# Values estimated by a neural network for materials that may not exist

(Ga,Lu)O<sub>x</sub>-inserted amorphous SiO<sub>2</sub>/HfO<sub>2</sub> (inserted cations: 75% Ga, 25% Lu) | ML-DFT (r2SCAN) (remark: a learned potential made the glass; this method failed a lab check; the HfO2 is largely crystalline) | Vth change 0.026 V